Properties predicted by machine learning for known or invented materials (not first-principles results).

Y12Sc8Co3Cu5B2 (No. 15) was studied in ML-DFT (r2SCAN), where its Q_LSP (−ε′/ε″) at 633 nm equals 0.09.
Within ML-DFT (r2SCAN), MgIn11Ga (No. 12) is found to have a Q_LSP (−ε′/ε″) at 633 nm of 2.43.
LaNiIn6 (No. 123) was studied in ML-DFT (r2SCAN), where its Q_LSP (−ε′/ε″) at 633 nm equals 0.07.
Within ML-DFT (r2SCAN), Au4Rh3Ir2 (No. 12) is found to have a Q_LSP (−ε′/ε″) at 633 nm of 0.74.
Sr2GaZn (P21/m) was studied in ML-DFT (r2SCAN), where its Q_LSP (−ε′/ε″) at 633 nm equals 0.37.
HfCuAl2 (No. 63) was studied in ML-DFT (r2SCAN), where its Q_LSP (−ε′/ε″) at 633 nm equals 0.01.
Within ML-DFT (r2SCAN), OGa2 (No. 140) is found to have a Q_LSP (−ε′/ε″) at 633 nm of 0.20.
Within ML-DFT (r2SCAN), Ba2Rh3Ga4Si (P-4m2) is found to have a Q_LSP (−ε′/ε″) at 633 nm of 0.35.